Compound  Symmetry  System  Functional  Remark  Result
Ca3ZnPtO6  R-3c  neutral Zn vacancy, Zn-rich  ML-r2SCAN meta-GGA  -  E_form 4.17 eV
CaScAl3O7  P2_1  -  ML-HSE06 hybrid DFT  -  estimated bandgap energy 6.15 eV
SrLa3CdAlO8  P-1  -  ML-HSE06 hybrid DFT  -  estimated bandgap energy 4.64 eV
Eu2Se3O12  Pbcn  europium antisite on the selenium site  ML-HSE06 hybrid DFT  further charges may be stable  ε(-1/0) − E_v 2.08 eV
1L phosphorene on a Ti(0001) electrode  -  -  ML-r2SCAN+rVV10  -  unrelaxed work of adhesion 5.78 J m⁻²
bilayer of TaTcTe4  -  -  ML-r2SCAN+rVV10  this method failed a lab check  work of separation 0.346 J m⁻²
Pb3Pt on amorphous HfO2  -  -  ML-r2SCAN meta-GGA  a learned potential made the glass  unrelaxed W_sep 0.25 J m⁻²
CaYCuSi3  R3m  -  ML-r2SCAN meta-GGA  -  estimated bandgap energy 0.00 eV
Ag4Cl(01-12)  R-3m  -  ML-r2SCAN meta-GGA  -  E_surf 0.59 J m⁻²
Cs2Ni2W3O12  P213  -  ML-r2SCAN meta-GGA  without LO-TO splitting  top zone-centre optical mode 987 cm^-1
bilayer of La2GeI2  -  -  ML-r2SCAN+rVV10  this method failed a lab check  work of separation 0.197 J m⁻²
AcMnO4  P21/c  -  ML-HSE06 hybrid DFT  -  estimated bandgap energy 2.92 eV